A fitted model's guesses for known or invented materials (not simulated directly):

- Sn₄OBr₆ (space group P2₁2₁2₁): ML-r²SCAN unsigned hydrostatic piezo coefficient d_h 0.2 pC/N
- SrPr2PdS5 (space group P4/mbm), at 300 K: ML-r²SCAN median group velocity of heat-carrying phonons 2.1 km/s